Surrogate-model predictions

Fm-3m InTe(100) on P-3m1 PtSe2(0001) / estimated r2SCAN+rVV10 / work of separation 0.43 J/m²
cubic NaF(100)/trigonal ZrSe2(0001) / estimated r2SCAN+rVV10 / work of separation 0.23 J/m²
Mn5Si3-type Y5Si3(0001)/trigonal CaMg2Bi2(0001) / estimated r2SCAN+rVV10 (remark: this method failed a lab check: work of separation) / work of separation 2.18 J/m²
hexagonal Nb5N6(0001)/cubic LaZn(100) / estimated r2SCAN+rVV10 / work of separation 2.13 J/m²
pyrochlore Ca2Nb2O7(110)/cubic Cu3VS4(110) / estimated r2SCAN+rVV10 / work of separation 0.66 J/m²
monoclinic TaSe3(001)/orthorhombic AuSn4(110) / estimated r2SCAN+rVV10 / work of separation 0.55 J/m²
cubic LaS(100)/cubic HfRu(111) / estimated r2SCAN+rVV10 / work of separation 2.59 J/m²
cubic LaPd3(100)/tetragonal AgGaS2(101) / estimated r2SCAN+rVV10 (remark: this method failed a lab check: work of separation) / work of separation 2 J/m²
cubic RuGe(100)/rhombohedral BaGeF6(01-12) / estimated r2SCAN+rVV10 / work of separation 0.57 J/m²
Al(111)/MgO(110) interface / estimated r2SCAN+rVV10 (remark: this method failed a lab check: a work of adhesion's change between two substrates) / work of separation 1.89 J/m²
tetragonal Hf3Ge(110)/cubic CdF2(110) / estimated r2SCAN+rVV10 (remark: this method failed a lab check: work of separation) / work of separation 3.7 J/m²
CsCl-type ThTe(100)/emplectite BiCuS2(001) / estimated r2SCAN+rVV10 (remark: this method failed a lab check: work of separation) / work of separation 3.41 J/m²
Fm-3m Co(111) on P-6m2 WC(10-10) / estimated r2SCAN+rVV10 / work of separation 4.94 J/m²
monoclinic MgMoO4(110)/tetragonal AgGaSe2(110) / estimated r2SCAN+rVV10 / work of separation 0.37 J/m²
hexagonal La(0001)/tetragonal CuGaS2(110) / estimated r2SCAN+rVV10 (remark: this method failed a lab check: work of separation) / work of separation 2.02 J/m²
tetragonal PdHg(101)/hexagonal Si3N4(11-20) / estimated r2SCAN+rVV10 (remark: this method failed a lab check: work of separation) / work of separation 1.41 J/m²
rhombohedral NiS(11-20)/rhombohedral Zr3O(0001) / estimated r2SCAN+rVV10 / work of separation 3.82 J/m²
hexagonal ScAl3C3(0001)/cubic ZnSe(100) / estimated r2SCAN+rVV10 / work of separation 2.37 J/m²
TiN(001)/TiC(001) interface / estimated r2SCAN+rVV10 (remark: this method has passed no lab check, and failed one on pairs that react) / work of separation 1.36 J/m²
trigonal GaAsO4(0001)/orthorhombic Ag2SO4(001) / estimated r2SCAN+rVV10 / work of separation 1.16 J/m²
Ruddlesden-Popper Ca3Ti2O7(100)/rhombohedral NdAlO3(01-12) / estimated r2SCAN+rVV10 / work of separation 1.52 J/m²
Pnma Ir2Si(100) on Pm-3m KMgH3(100) / estimated r2SCAN+rVV10 (remark: this method failed a lab check: work of separation) / work of separation 1.3 J/m²
rutile IrO2(100)/hexagonal Pd2Si(10-10) / estimated r2SCAN+rVV10 / work of separation 2.84 J/m²
cubic KZnF3(100)/orthorhombic Ca2Si(001) / estimated r2SCAN+rVV10 / work of separation 1.76 J/m²